Si-terminated W5Si3-type W5Si3(110)/Nb(110) interface / ML-r2SCAN+rVV10 (remark: this method failed a lab check) / work of separation: 4.20 J/m²
TiO2(100) (rutile type)/CoAl(110) interface / ML-r2SCAN+rVV10 (remark: this method failed a lab check) / work of separation: 1.11 J/m²